formula & symmetry & system & method & Em [eV] \\
\hline
SrCaV2O7 & Pnma & vacancy-mediated Ca self-diffusion, ion charge: 2, path: the easiest & ML-HSE06 on a learned potential's paths & 1.30 \\
LiPdTe & F-43m & Li migration by the interstitial mechanism, path: the easiest & ML-r2SCAN on a learned potential's paths & 0.28 \\